A fitted model's guesses for known or invented materials (not simulated directly):

We ran ML-r2SCAN on intermetallic MnRhPtZn in F-43m, no. 216 and found that its G-modulus is 74 GPa.
When HgAlBr4 in P-1 is calculated with ML-r²SCAN+rVV10, the hole effective mass is 3.4 m₀.
We ran ML-r²SCAN, quasi-harmonic to first order on Sr2Nb2N3 (strontium niobium nitride) in C2/m, no. 12 and found that its direction-averaged linear expansion coefficient α_L(300 K) computed with the r2SCAN functional is 8.1 ppm/K.
When the tetragonal Ba2HfS4 (001)/cubic HfRu (110) interface is calculated with ML-r²SCAN+rVV10 (remark: this method failed a lab check), the work of separation W_sep is 1.58 J m⁻².
When Se0.54Te0.3Sb0.1Sn0.06 glass is calculated with ML-r²SCAN+D3 (remark: a learned potential made the glass), the form. energy is -0.03 eV atom⁻¹.
When MgZnSbN3 in I-4 is calculated with ML-r2SCAN, the G-modulus is 67 GPa.
We ran ML-r2SCAN on the (021) surface plane of La8Zn7C8As in Cm, no. 8 and found that its electron work function is 2.84 eV.
We ran ML-r²SCAN with HSE06 band edges on a Sn_In center in In3AlN4 (indium aluminum nitride) in Cm, no. 8 (remark: further charges may be stable) and found that its (0/+) defect level above the top of the valence band is 1.38 eV.
We ran ML-r²SCAN+rVV10 on Sr3Sn2S7 in P21/c (at 300 K) and found that its lattice thermal conductivity κ_l in the absence of isotopic disorder is 0.62 W/(m K).
We ran ML-r²SCAN+rVV10 on Sc6SnGe2O15 in C2/m, no. 12 and found that its bulk modulus K is 177 GPa.
When BaPtO3 in Pm-3m is calculated with ML-r2SCAN, the ħω_p is 3.22 eV.
When Rb4I3Br in Cmmm, no. 65 is calculated with ML-r²SCAN+rVV10, the m_e* is 0.36 m₀.
When bilayer Pt2TlS3 is calculated with ML-r²SCAN+rVV10 (remark: this method failed a lab check), the ideal work of separation is 0.486 J m⁻².
When the tetragonal copper dialuminide (211)/kesterite Cu2ZnGeTe4 (001) interface is calculated with ML-r²SCAN+rVV10 with HSE06 band edges (remark: this method failed a lab check), the n-type barrier height is 0.05 eV.
We ran ML-HSE06 with spin–orbit coupling on the In0.5Ga0.5As0.9375Sb0.0625/cadmium sulfide interface, (001) orientation, at the in-plane lattice constant of In0.25Al0.75As (remark: this method failed a lab check) and found that its CBO (second layer − the first layer) is -0.06 eV.
We ran ML-r2SCAN on tantalum in titanium at 550 K and found that its grain boundary segregation free energy is -0.21 eV.